Estimated by a model fitted to DFT

- HfO2 (Pca21), Cu on Hf's site next to interstitial vanadium (V, which isn't a vacancy): ML-predicted hybrid DFT (HSE06) (remark: shallow levels aren't counted) (2−/−) level relative to the valence band maximum 4.04 eV
- 4H-SiC (P6_3mc), C on the Si site complexed with substitutional Ga on the C site: ML-hybrid DFT (HSE06) complex binding energy (p-type limit, EF = Ev, > 0 is attractive) 2.11 eV
- Si, C interstitial complexed with a Fe interstitial: ML-hybrid DFT (HSE06) complex binding energy (n-type limit, EF = Ec, > 0 is attractive) 1.47 eV